Estimated by a model fitted to DFT

At the ML-estimated HSE06 level, a complex of a Cl interstitial defect and a substitutional Ti impurity at the In site in indium(III) phosphide (remark: shallow levels aren't counted) shows a transition level above valence band (+2/+1) of 0.54 eV.